Machine-learning estimates for known or invented materials (not calculations):

At the ML-DD-r2SCANH with spin-orbit coupling level, CaN2F2 (C2/m) shows a predicted band gap of 10.85 eV.
According to ML-r2SCAN with HSE06's shift, Zr0.75Nb0.14Ta0.06Hf0.05O2.1 glass (remark: a learned potential made the glass; this method failed a lab check) has a predicted Tauc gap of 4.52 eV.
According to ML-r2SCAN+rVV10 with HSE06 band edges, a film of cubic NdTe (100) on TiO2 (100) (P4_2/mnm) (remark: this method failed a lab check; 4f levels left out) has an electron barrier of 0.44 eV.
At the ML-r2SCAN+rVV10 level, La4Ti16Ge3S7 (R3) shows a shear modulus of 65 GPa.
At the ML-DFT-r2SCAN level, Sc2Pt on diamond(001) shows an interface energy of 2.98 J/m².
According to ML-r2SCAN+U, the (0001) surface plane of RbCr(SO4)2 (P-3) has an ionization potential of 5.11 eV.
At the ML-r2SCAN+rVV10 level, ZrSnGe2Se6 (C2/m) shows a hole mass of 0.58 m_e.
At the ML-DFT-r2SCAN level, the (100) surface plane of NbGa7Sb8 (F-43m) shows a surface energy of 0.65 J/m2.
At the ML-DFT-r2SCAN level, ZrSi2 on GaN(10-10) shows an interface energy of 0.76 J/m².
According to ML-r2SCAN+rVV10, La4N2Te2Se (C2/m) (remark: without LO-TO splitting) has a highest zone-center phonon of 550 cm-1.
At the ML-RPBE level, the (001) surface plane of V5B2Sb (I4/mcm) shows an adsorption energy of H by RPBE of -0.98 eV.
At the ML-r2SCAN with HSE06 band edges level, Pt3Sn/3C-SiC (100) (remark: this method failed a lab check) shows an electron barrier of 0.73 eV.
According to ML-r2SCAN+U, Ag6PbBr8 (Amm2) has an electron effective mass of 0.54 m_e.
According to ML-DFT-r2SCAN, the (100) surface plane of La2O2(TeO3) (P2_1/c) has a surface energy of 0.45 J/m2.
At the ML-DFT-r2SCAN level, the (0001) surface of AuScTe2 (P-3m1) shows a work function of 4.69 eV.
According to an ML model of the study of a defect (r2SCAN+rVV10, against HSE06's band edges), Br_i in CO2 (Pa-3) (remark: further charges may be stable) has a defect's formation energy in mid-gap, under the growth that favours it of 3.55 eV.
According to ML-r2SCAN+rVV10, tetragonal SnF4 (001)/cubic La (100) (remark: this method failed a lab check) has a work of separation of 4.12 J/m².
At the ML-r2SCAN with HSE06 band edges level, TiPt8/ZnTe (110) (remark: this method failed a lab check) shows an electron barrier of 1.13 eV.
At the ML-r2SCAN+rVV10 level, amorphous Al81La11P8 oxide (remark: a learned potential made the glass) shows a density of 3.54 g/cm³.
At the ML model of a dielectric-dependent hybrid + SOC level, a PbSnO3/LaSc0.5Al0.5O3 heterostructure (substrate: K0.5Ag0.5TaO3(001)) (remark: this method failed a lab check) shows a hole barrier from the first layer into the second of 0.55 eV.
According to ML-DFT-HSE06, Pr36CrMo5O72 (P-1) (remark: 4f levels left out) has a predicted band gap of 2.33 eV.
At the ML-DFT-r2SCAN level, FrK2PtO4 (R-3) shows a hole mass of 17.3 m_e.
At the ML-r2SCAN+rVV10 level, Li2PtSb (F-43m) shows a predicted band gap of 0.00 eV.
According to ML-DFT-HSE06, Ba3GaAs3 (Pnma) has a predicted band gap of 0.98 eV.